Estimates, from a fitted model

Table. ML-estimated modulus of rigidity [gigapascals].
Ba2FeV3O7, 57
B0.008Al0.792Co6.32Ta0.88, 90
MnSeB2, 71
HoNbW4, 90
Co0.1Al0.9Ru, 120
CaNd2Ga2S7, 29
YCdNi4, 57
LaO5, 21
KRbMnGe4O10, 27
Bi0.75As0.25, 16
GdGaRh4, 63
Co0.94Na0.06F3, 27
Mn4O, 70
Mn3Ga2(IrO4)3, 62
Al1.84Pt2.16, 78
Gd4B3O4, 79
TaVCr2O8, 80
Ti3AlN, 90
LiSnBr5, 7.0
Ba5Ga1.5Al3.5Pb, 18
LaFeSe3, 26
BaBi, 16
In0.05Ga0.95As, 44
CaBe2Si2, 55